Neural-network predictions

CoF₆FrMg (C222₁, #20) by ML-r2SCAN+U -> distance to the next conduction band of its spin 0.0 eV